Estimates, from a fitted model

Each compound, then its ML-estimated fundamental gap [electron volts]
LiFeN (lithium iron nitride) (P4/nmm, no. 129): 0.78
CsPbBr2.79F0.21: 2.35
Sr2GeS4: 3.11
Sr2MgPN: 1.57
Cs2AgRhBr3.21I2.79: 1.40
K2SnSrS4 (potassium tin strontium sulfide) (I-42m, no. 121): 3.19
ScSr2AlO5 (scandium strontium aluminum oxide): 5.59
K3TiSBrO6: 3.43